Surrogate-model predictions

| crystal | symmetry | system | method | result |
|---|---|---|---|---|
| rock-salt MgO | - | first-neighbour pair formed by the Zr_Mg substitutional defect and Sn at a site normally held by Mg | ML-HSE06 | E_B (neutral) 0.76 eV |
| zinc-blende GaAs | F-43m | 1NN complex of the Lu-on-Ga substitution with an interstitial Li atom | ML-predicted HSE06 | equilibrium binding energy at the valence band's top 0.09 eV |